Estimated by a model fitted to DFT

ZnTe, Zn-site Mo with an adjacent Zn vacancy, q = +2, zinc-blende by ML-predicted HSE06 -> hopping barrier for long-range diffusion 1.77 eV
InP (F-43m), Cd_In bound to a nearest-neighbour In vacancy in charge state -4, zinc-blende by ML-predicted r2SCAN -> migration energy 1.66 eV
germanium, Mn atom at an interstitial site carrying total charge +1 by ML-estimated r2SCAN -> migration barrier 0.34 eV
Si2N2O (Cmc21), In interstitial [+3], orthorhombic by ML-r2SCAN -> energy barrier for diffusion (excluding formation) 1.01 eV
NiSi (Pnma), Sn(Si) diffusing via V(Si), orthorhombic by surrogate r2SCAN -> diffusion barrier 1.83 eV
In2O3 (Ia-3), interstitial Cr diffusion, bixbyite, charge +1 by ML-predicted r2SCAN -> activation energy for migration 0.79 eV
MgO, Cr in interstitial configuration [+2], rock-salt by surrogate r2SCAN -> hopping barrier for long-range diffusion 0.68 eV
Si3N4 (P63/m), interstitial Ga diffusion, β-phase, charge +3 by ML-HSE06 -> hopping barrier for long-range diffusion 0.12 eV
Pt (Fm-3m), P hopping via vacancies, fcc, on Pt's site, paired with a vacancy of Pt by estimated r2SCAN -> energy barrier for diffusion (excluding formation) 0.6 eV
tetragonal ZrO2 (P4_2/nmc, No. 137), diffusion of interstitial vanadium, q = +5 by surrogate DFT (r2SCAN) -> migration barrier 2.15 eV
HfSiO4, Sb_i with charge +1, zircon-type by surrogate r2SCAN -> energy barrier for diffusion (excluding formation) 0.51 eV
litharge-type SnO, interstitial Zr atoms in the +4 charge state by estimated r2SCAN -> activation energy for migration 1.27 eV
hcp Co, Na substituting Co and migrating via a Co vacancy by ML-predicted r2SCAN -> long-range migration barrier 1.25 eV
Al2O3 (C2/m), Ni atom at an interstitial site in the +1 charge state, θ-phase by ML-predicted HSE06 -> migration barrier 0.21 eV
zircon, ZrSiO4, S_int^0 by ML-estimated r2SCAN -> migration barrier 0.5 eV
GeO2, Sb in interstitial configuration [+5], rutile by ML-estimated r2SCAN -> migration barrier 1.98 eV